1. C15H12Ag2N4O6S (space group P-1): ML-r2SCAN+rVV10 shifted to the HSE06 gap predicted energy difference ΔE (absorption onset minus band gap) 0.09 eV
2. CuZn2SbS4 (space group #121): ML-r2SCAN+rVV10 predicted minimum direct band gap with spin-orbit coupling 1.0 eV
3. BaNi2Ge2 (space group C2/m): ML-DFT-r2SCAN volume-normalised absorption cross-section of a small spherical particle in water over 700–1350 nm 6.3 μm²/μm³
4. Y6Rh2Zn (space group #71): ML-DFT-r2SCAN largest intraband plasma frequency 1.8 eV